Machine-learning estimates for real and hypothetical materials

tetragonal BaNd2ZnO5 (I4/mcm, No. 140), (321) surface by ML-r²SCAN+rVV10 (remark: 4f levels left out) -> E_vac − E_VBM 4.6 eV
film of ErMg(100) on Ag3PS4(100) by ML-r²SCAN+rVV10 with HSE06 band edges (remark: this method failed a lab check; 4f levels left out) -> φBn 0.9 eV
Hf2Cu on In2AsP(001) by ML-r²SCAN -> interface energy per unit area -0.5 J/m^2
film of TiW(110) [bcc (110)] on MgI2(0001) by ML-r²SCAN+rVV10 with HSE06 band edges (remark: this method failed a lab check) -> φBn 0.7 eV